* In(101) on CaSnO₃(001): ML-r2SCAN+rVV10 (remark: this method failed a lab check) work of separation W_sep 1.00 J/m²
* (100) RuO₂ surface [Fd3̄m], from the bulk band edges: ML-HSE06 valence band maximum below the vacuum level 6.62 eV